Output of a DFT surrogate:

We ran ML-r2SCAN on ZrZnNi8Pt in C2/m and found that its predicted bandgap energy is 0.00 eV. When KRb2Pu3S6O24 in P-1 is calculated with ML-r²SCAN+U, the ΔH_f is -2.29 eV per atom. When interstitial Al (Al_i) in Al2Se3 in P3_1 (in the growth that favours it most) is calculated with ML-r²SCAN+rVV10 with HSE06 band edges (remark: further charges may be stable), the energy of defect formation with the Fermi level at the gap centre is 1.98 eV. We ran ML-r2SCAN on a TaMo electrode on Al2O3 (remark: a learned potential made the glass; this method failed a lab check) and found that its EWF is 3.93 eV. We ran ML-r²SCAN+rVV10 with HSE06 band edges on a CuAu(101)/CaTiO3(001) (orthorhombic perovskite structure) stack and found that its electron injection barrier is 0.49 eV. When a MgTe0.625S0.375/CdTe0.25S0.75 heterostructure on InP(001) is calculated with ML-HSE06 with spin–orbit coupling (remark: this method failed a lab check), the valence band offset (MgS0.375Te0.625 relative to CdS0.75Te0.25) is 0.12 eV. When the Zr2Si–InAlAs2(001) interface is calculated with ML-r2SCAN, the interface energy E_int is 0.17 J/m^2. When Li2Mg2InGaS6 in Imm2 (at 300 K) is calculated with ML-r²SCAN+rVV10, the lattice contribution to thermal conductivity in the isotopically pure limit is 6.2 W/(m K). When Zn2Be2TeSe3 in Pc is calculated with ML-r2SCAN, the modulus of rigidity is 38.7 GPa. When a Gd4GeO8(11-3) slab in Pnma is calculated with ML-r2SCAN, the surface energy per unit area is 1.04 J/m^2. When an AlTc electrode on HfSiO4 is calculated with ML-r2SCAN (remark: a learned potential made the glass; this method failed a lab check), the EWF is 4.12 eV. When Tl dissolved in Pt at 700 K is calculated with ML-r2SCAN, the grain boundary segregation free energy is -0.43 eV. We ran ML-r²SCAN+rVV10 on amorphous As51P10S39 (remark: a learned potential made the glass) and found that its E is 19.0 GPa. We ran ML-r2SCAN on YGe3BAuO9 in Pmn21 (at 300 K) and found that its lattice contribution to thermal conductivity in the isotopically pure limit is 2.13 W/(m K). We ran ML-r²SCAN+U on Ba2Pr2Co4O11 in P2/m and found that its modulus of rigidity is 75 GPa. We ran ML-r2SCAN on Ag2NiSnS4 in P1 and found that its average electron effective mass is 1.72 mₑ.